Estimated by a model fitted to DFT

the FePd(101) [P4/mmm]/Co₂AlSi₂(112̄0) [P3̄m1] interface was studied in ML-predicted r²SCAN+rVV10, where its work of separation W_sep equals 3.6 J m-2.
Within ML-predicted r²SCAN+rVV10, CuPd(110) on IrO₂(101) (remark: this method has passed no lab check, and failed one on pairs that react) is found to have a work of separation W_sep of 2.2 J m-2.